Machine-learning estimates, not calculations

Compound & Space group & Case & Theory & Result \\
\hline
bixbyite In2O3 & Ia-3 & Ti on In's site next to interstitial vanadium (V, which isn't a vacancy) & surrogate HSE & binding energy (positive if they attract) (Ti_In(+1) + vanadium_i(+2) → Ti_In–vanadium_i(+3)) -0.51 eV \\
4H-SiC & - & vacancy-mediated S diffusion on the C sublattice, charge state +1 & estimated r²SCAN & migration barrier 4.25 eV \\
cubic CaF₂ & - & Zr at the Ca position complexed with Br at the F position & estimated HSE & binding energy (positive if they attract) (Br_F(+1) + Zr_Ca(+2) → Br_F–Zr_Ca(+3)) -0.46 eV \\
orthorhombic HfO₂ & Pca2₁ & S at the O position complexed with Li at the Hf position & ML-HSE & binding energy (positive if they attract) (Li_Hf(-1) + S_O(+4) → Li_Hf–S_O(+3)) 5.3 eV \\